Surrogate-model predictions

HfSiO4 (space group I41/amd), Cl on O's site next to Y on Hf's site / estimated HSE06 (remark: shallow levels aren't counted) / double donor level (2+/+) above Ev: 0.17 eV
monoclinic hafnium oxide, Ni in an interstitial position adjacent to Cu in an interstitial position / surrogate HSE06 (remark: shallow levels aren't counted) / double acceptor level (−/2−) above Ev: 5.5 eV
rutile GeO2 (space group P42/mnm), Li on Ge's site next to Sc on Ge's site / ML-estimated HSE06 (remark: shallow levels aren't counted) / double acceptor level (−/2−) above Ev: 1.52 eV
sapphire (alumina), Be in an interstitial position adjacent to C replacing O / surrogate HSE06 (remark: shallow levels aren't counted) / transition level (4+/2+) above Ev: 2.03 eV